Approximate values: calculated results with some random noise added.

Q: What is the approximate DFT (r2SCAN) (+1/0) donor level above the valence band for indium on a lattice site neighboring a copper interstitial defect in Si (remark: at or just beyond a band edge in HSE06)? A: about -0.1 eV.
With exchange and correlation described by approximate DFT (r2SCAN), the upper bound on the 3D migration barrier for interstitial vanadium diffusion in BeO (P6<sub>3</sub>mc, no. 186, wurtzite, charge state +2, unpaired electrons: 3) is about 2.48 eV.
The approximate HSE06 (VASP, unrelaxed) prediction for the E<sub>seg</sub> (bulk → site) of substitutional S on Si site 1 of plane 1, with 4 Si nearest neighbors, in sample 1 of an amorphous Pt<sub>0.50</sub>Si<sub>0.50</sub> contact to Si is about -1.3 eV.
With exchange and correlation described by approximate DFT (r2SCAN), the intergranular segregation free energy for bismuth in silver at 500 K is -0.5 eV.
The predicted change in electron barrier height (ΔΦ<sub>B</sub>,n) for the boron dopant replacing silicon at site 1 of plane 1, next to 1 Ti, 1 Ge and 3 Si atoms, at the interface between Si<sub>0.5</sub>Ge<sub>0.5</sub> and amorphous Ti<sub>0.50</sub>(Si,Ge)0.50 (sample 18), using approximate r2SCAN (VASP, relaxed, k points: 4), is 0.20 eV.
The approximate DFT (r2SCAN) result for the intergranular segregation free energy of platinum in palladium at 500 K is about -0.29 eV.
For Mg_Ge or Mg_Si at the Si<sub>0.5</sub>Ge<sub>0.5</sub>/Ge(001) heterointerface (1.55×10¹⁴ atoms/cm²) (remark: the alloy is an ordered stand-in), the approximate hybrid DFT (HSE06) solute segregation energy ΔE<sub>seg</sub> referenced to a bulk-like site in Ge is about 0.04 eV.
Result for Zr<sub>i</sub> diffusion in ZnTe (charge state +1, unpaired electrons: 3) (remark: The search reached its limit of time before it had tried every likely hop, so a lower path is likelier than usual; If the spin changes on the way, to 1 unpaired electrons, the barrier in r2SCAN could be as low as 1.38 eV), approximate DFT (r2SCAN) level, 3D migration barrier: about 1.80 eV.
Entry for Ta(110) on Li-terminated LiAlO<sub>2</sub>(101) (remark: this method failed a lab check: a work of adhesion's change between two substrates): approximate r2SCAN+rVV10 W<sub>sep</sub> = 1.00 J/m^2.
With the approximate DFT (r2SCAN) functional, the relative energy (P site in bulk-like InP vs. main interface site) for As- or P-site S at the In<sub>0.5</sub>Ga<sub>0.5</sub>As-on-InP(001) interface (1.43×10¹⁴ atoms/cm²) works out to 0.02 eV.
When Cl on O's site next to Ga on Al's site in alpha-Al2O3 (R-3c) is treated with approximate DFT (r2SCAN), the lowest calculated energy vs. the NN pair (charge +1, separation 4.16 Å) is 0.3 eV.
[approximate hybrid DFT (HSE06)] The binding energy of the complex (neutral pair from neutral constituents, energy released on pairing) for a carbon-on-sulfur substitution neighboring a tantalum-on-molybdenum substitution in 2H-MoS<sub>2</sub> is -0.9 eV.
For a boron-on-aluminum substitution neighboring a sulfur-on-nitrogen substitution in AlN, the approximate hybrid DFT (HSE06) binding energy of the complex (neutral pair from neutral constituents, energy released on pairing) is 1.2 eV.
Density functional theory with approximate DFT (r2SCAN) puts the metastable (−3/−4) transition level above the valence band for a carbon-on-silicon substitution neighboring an oxygen interstitial defect in beta-Si<sub>3</sub>N<sub>4</sub> (P6<sub>3</sub>/m, no. 176) (remark: C_Si–O_i(-4) can rearrange into a lower defect; some electrons of C_Si–O_i(-4) may be the host's own; C_Si–O_i(-4) may not be converged; C_Si–O_i can rearrange into a lower defect) at 4.3 eV.
